Machine-learning estimates for materials that may not exist:

## Na$_2$PtO$_2$ (010)/SnMnO$_3$ (100) (P4mm) interface
ML-r²SCAN+rVV10 with HSE06 band edges results
valence offset (film less substrate): 0.51 eV